Estimates, from a fitted model

# ML-estimated melting temperature [K]
Ba<sub>5</sub>Sb<sub>3</sub>, 1598
Tl<sub>2</sub>La<sub>3</sub>, 1354
In<sub>2</sub>LiAsSe<sub>2</sub> (space group I-4m2), 1203
NaAs, 859
CdRe<sub>2</sub>O<sub>8</sub>, 877
Sn0.1724Ba1.5516H2.447Cl, 1036
FeNa<sub>3</sub>Cl<sub>6</sub>, 711
K<sub>0.07</sub>Cs<sub>0.93</sub>Br, 882
TeS3, 527
Gd<sub>0.9</sub>Eu<sub>0.1</sub>S<sub>1.007</sub>O<sub>0.015</sub>, 2375
NiIn2Sb, 873
Mn2NbZn26Pt2, 1059
AlGa2, 452
manganese tetrafluoride, 527
PdCl4, 386
In<sub>5</sub>Mn<sub>2</sub>AgBaO<sub>11</sub>, 1723